These calculated values have been blurred a little, so none is exact

approximate HSE06 predicts that the As_N-Fe_Ga pair in wurtzite GaN has a binding energy (Fermi level at the valence band's top) of 1.09 eV.